ML estimates for possibly hypothetical materials (not calculations):

We ran ML-DFT-r2SCAN on a (010)-oriented surface of GaCa9Sr5GeN4 in Pmm2 and found that its work function is 2.54 eV.